Estimates, from a fitted model

# ML-estimated band gap [eV]; ML-estimated thermal conductivity κ [W/(m K)]; ML-estimated modulus of compression [GPa]
CuIn0.66Al0.34S2: 1.94 2.38 77
Ga2S15Tb8: 2.70 1.40 77
As3BO14Sc2Te: 4.54 2.36 65
CsO8V3: 2.11 1.59 47.8
H2LuNO5: 4.61 1.60 55
Cd3Ga6MnTe13: 1.58 1.55 34.3
EuSc0.6Ho0.4CuS3: 1.57 1.17 64
Cs6PS5Cl: 3.16 0.423 15.9
monoclinic I6InK3 (No. 14): 2.40 0.436 11.1
K1.99Rb0.01O2: 3.29 1.67 35.9
As5GdO7Zn: 3.21 2.10 61
LaSSe: 1.61 1.44 69
B3O9Pb3Y: 3.65 1.38 72
Rb4SiS4: 3.50 0.65 18.7
TbNBr0.5Cl0.5: 2.91 2.45 48.8
KLu7Se11: 1.92 1.78 52